KLiS$_{2}$O$_{7}$ (space group #2) was studied in ML-HSE, where its predicted E$_{g}$ equals 7.76 eV.